Estimates for ideal, clean interfaces

Compound	Method	Remark	Work of separation W_sep [J m⁻²]
cubic CoSi(110) grown on tetragonal CuGaSe2(101)	ML-estimated r²SCAN+rVV10	this method failed a lab check: work of separation	1.4
interface between Ta(110) and RuO2(101)	ML-estimated r²SCAN+rVV10	this method has passed no lab check, and failed one on pairs that react	5.2
Fm-3m LaBi(100) on P41212 Ti5Si4(001)	ML-estimated r²SCAN+rVV10	-	1.8
interface between Sr(111) and Ta-terminated tungsten carbide-structured TaN(10−12)	ML-estimated r²SCAN+rVV10	this method has passed no lab check, and failed one on pairs that react	1.8
B2 TbZn(111) grown on hexagonal ZrB2(11-20)	ML-estimated r²SCAN+rVV10	-	3.2
fcc Cu(110) grown on monoclinic In2Ge2O7(110)	ML-estimated r²SCAN+rVV10	this method failed a lab check: work of separation	1.6
face-centered cubic Al(100) grown on L12 ScRh3(100)	ML-estimated r²SCAN+rVV10	-	6.2
Pmmn Cu3Al(100) on I4/mmm MoSi2(110)	ML-estimated r²SCAN+rVV10	-	3.5
rhombohedral LiPb(10-11) grown on M-LiTa3O8(110)	ML-estimated r²SCAN+rVV10	this method failed a lab check: work of separation	1.1
rhombohedral CaCN2(01-12) grown on monoclinic SrBi2O4(100)	ML-estimated r²SCAN+rVV10	-	0.4
Fe2P-type Pd2Si(0001) grown on tetragonal CoPt(100)	ML-estimated r²SCAN+rVV10	-	3.6
body-centered cubic Mo(110) grown on orthorhombic MoGe2(101)	ML-estimated r²SCAN+rVV10	-	3.9
face-centered cubic Au(100) grown on B3 AlSb(111)B	ML-estimated r²SCAN+rVV10	this method failed a lab check: work of separation	1.9
tetragonal BaNb4O6(001) grown on cubic BaZrO3(100)	ML-estimated r²SCAN+rVV10	this method failed a lab check: work of separation	2.7
orthorhombic FeB(001) grown on face-centered cubic Al(110)	ML-estimated r²SCAN+rVV10	-	3
interface between Sr(001) and α-cristobalite-structured SiO2(101)	ML-estimated r²SCAN+rVV10	this method failed a lab check: a work of adhesion's change between two substrates	0.3
orthorhombic CrB(010) grown on body-centered cubic Nb(100)	ML-estimated r²SCAN+rVV10	-	5.1
cubic Sr3SnO(110) grown on cubic ZnS(110)	ML-estimated r²SCAN+rVV10	this method failed a lab check: work of separation	1.1
inverse perovskite Ti3AlN(100) grown on cubic InAs(110)	ML-estimated r²SCAN+rVV10	this method failed a lab check: work of separation	1.6
cubic RuAl(100) grown on monoclinic Ta6S(100)	ML-estimated r²SCAN+rVV10	-	5.6
tetragonal Ti5Te4(100) grown on β-DyH2(110)	ML-estimated r²SCAN+rVV10	-	1
orthorhombic TcP3(100) grown on hexagonal AlN(10-10)	ML-estimated r²SCAN+rVV10	-	2.3
monoclinic TiS3(001) grown on orthorhombic BiInO3(010)	ML-estimated r²SCAN+rVV10	-	0.4
bct In(110) grown on orthorhombic CaTiO3(010)	ML-estimated r²SCAN+rVV10	this method failed a lab check: work of separation	0.7